O5Sc2Zr (Pnma, #62), Zr and Sc on each other's sites, charge: 0; ML-r²SCAN; formation energy of a close antisite pair 0.3 eV